ML estimates for real and hypothetical materials (not simulated directly):

ML-HSE06 run on orthorhombic PtGeSe in No. 29, C incorporated on the Se sublattice (remark: further charges may be stable) finished: transition level above valence band (0/-1) = 0.58 eV
ML-PBE0 run on B1 MgO, N incorporated on the O sublattice (remark: further charges may be stable) finished: transition level above valence band (0/-1) = 2.93 eV
ML-r2SCAN+rVV10 with HSE06 band edges run on InSiTe in R-3m, N on Te's site (remark: further charges may be stable) finished: transition level above valence band (0/-1) = 0.02 eV
ML-HSE06 run on monoclinic BaIn2O4 in No. 11, N incorporated on the O sublattice (remark: further charges may be stable) finished: transition level above valence band (0/-1) = 1.83 eV